amorphous SiO2/HfO2 with an oxide layer of 75% B and 25% Th / ML-r2SCAN (remark: a learned potential made the glass; this method failed a lab check; the HfO2 is largely crystalline) / threshold shift: -0.261 V
a-SiO2/(Tm,Ti)Ox/a-HfO2 (Tm:Ti = 50:50 in the interlayer) / ML-r2SCAN (remark: a learned potential made the glass; this method failed a lab check; the HfO2 is largely crystalline) / threshold shift: -0.104 V
a-SiO2/(Tb,Pr)Ox/a-HfO2 (Tb:Pr = 75:25 in the interlayer) / ML-r2SCAN (remark: a learned potential made the glass; this method failed a lab check; the HfO2 is largely crystalline) / threshold shift: -0.470 V
amorphous SiO2/HfO2 with a dipole layer of In oxide (10.9×10¹⁴ cations/cm²) / ML-r2SCAN (remark: a learned potential made the glass; this method failed a lab check; the HfO2 is largely crystalline) / threshold shift: -0.168 V
a-SiO2/(La,Ti)Ox/a-HfO2 (La:Ti = 75:25 in the interlayer) / ML-r2SCAN (remark: a learned potential made the glass; this method failed a lab check; the HfO2 is largely crystalline) / threshold shift: -0.496 V
amorphous SiO2/HfO2 with a dipole layer of P oxide (3.6×10¹⁴ cations/cm²) / ML-r2SCAN (remark: a learned potential made the glass; this method failed a lab check; the HfO2 is largely crystalline) / threshold shift: -0.478 V
a-SiO2/(Eu,Po)Ox/a-HfO2 (Eu:Po = 75:25 in the interlayer) / ML-r2SCAN (remark: a learned potential made the glass; this method failed a lab check; the HfO2 is largely crystalline) / threshold shift: -0.708 V
a-SiO2/(Ag,Y)Ox/a-HfO2 (Ag:Y = 50:50 in the interlayer) / ML-r2SCAN (remark: a learned potential made the glass; this method failed a lab check; the HfO2 is largely crystalline) / threshold shift: -0.855 V
a-SiO2/(P,Na)Ox/a-HfO2 (P:Na = 75:25 in the interlayer) / ML-r2SCAN (remark: a learned potential made the glass; this method failed a lab check; the HfO2 is largely crystalline) / threshold shift: -0.829 V
a-SiO2/(Tl,Ta)Ox/a-HfO2 (Tl:Ta = 75:25 in the interlayer) / ML-r2SCAN (remark: a learned potential made the glass; this method failed a lab check; the HfO2 is largely crystalline) / threshold shift: -0.969 V
amorphous SiO2/HfO2 with an oxide layer of 50% Ac and 50% Ti / ML-r2SCAN (remark: a learned potential made the glass; this method failed a lab check; the HfO2 is largely crystalline) / threshold shift: -0.376 V
a-SiO2/(Zr,Ac)Ox/a-HfO2 (Zr:Ac = 75:25 in the interlayer) / ML-r2SCAN (remark: a learned potential made the glass; this method failed a lab check; the HfO2 is largely crystalline) / threshold shift: -0.268 V
a-SiO2/(Sc,Y)Ox/a-HfO2 (Sc:Y = 75:25 in the interlayer) / ML-r2SCAN (remark: a learned potential made the glass; this method failed a lab check; the HfO2 is largely crystalline) / threshold shift: -0.188 V
a-SiO2/(Tb,Mg)Ox/a-HfO2 (Tb:Mg = 75:25 in the interlayer) / ML-r2SCAN (remark: a learned potential made the glass; this method failed a lab check; the HfO2 is largely crystalline) / threshold shift: -0.408 V
a-SiO2/(Zr,Te)Ox/a-HfO2 (Zr:Te = 75:25 in the interlayer) / ML-r2SCAN (remark: a learned potential made the glass; this method failed a lab check; the HfO2 is largely crystalline) / threshold shift: -0.308 V
amorphous SiO2/HfO2 with a dipole layer of Pm oxide (10.9×10¹⁴ cations/cm²) / ML-r2SCAN (remark: a learned potential made the glass; this method failed a lab check; the HfO2 is largely crystalline) / threshold shift: -0.546 V
amorphous SiO2/HfO2 with an oxide layer of 75% Li and 25% Pa / ML-r2SCAN (remark: a learned potential made the glass; this method failed a lab check; the HfO2 is largely crystalline) / threshold shift: -0.787 V
a-SiO2/(Nd,P)Ox/a-HfO2 (Nd:P = 50:50 in the interlayer) / ML-r2SCAN (remark: a learned potential made the glass; this method failed a lab check; the HfO2 is largely crystalline) / threshold shift: -0.439 V
amorphous SiO2/HfO2 with an oxide layer of 75% V and 25% Al / ML-r2SCAN (remark: a learned potential made the glass; this method failed a lab check; the HfO2 is largely crystalline) / threshold shift: -0.069 V
a-SiO2/(La,Ga)Ox/a-HfO2 (La:Ga = 75:25 in the interlayer) / ML-r2SCAN (remark: a learned potential made the glass; this method failed a lab check; the HfO2 is largely crystalline) / threshold shift: -0.517 V
a-SiO2/(Ti,Eu)Ox/a-HfO2 (Ti:Eu = 75:25 in the interlayer) / ML-r2SCAN (remark: a learned potential made the glass; this method failed a lab check; the HfO2 is largely crystalline) / threshold shift: -0.143 V
a-SiO2/(Ca,Ba)Ox/a-HfO2 (Ca:Ba = 75:25 in the interlayer) / ML-r2SCAN (remark: a learned potential made the glass; this method failed a lab check; the HfO2 is largely crystalline) / threshold shift: -1.045 V
a-SiO2/(Po,Y)Ox/a-HfO2 (Po:Y = 50:50 in the interlayer) / ML-r2SCAN (remark: a learned potential made the glass; this method failed a lab check; the HfO2 is largely crystalline) / threshold shift: -0.736 V
amorphous SiO2/HfO2 with an oxide layer of 50% Al and 50% In / ML-r2SCAN (remark: a learned potential made the glass; this method failed a lab check; the HfO2 is largely crystalline) / threshold shift: -0.015 V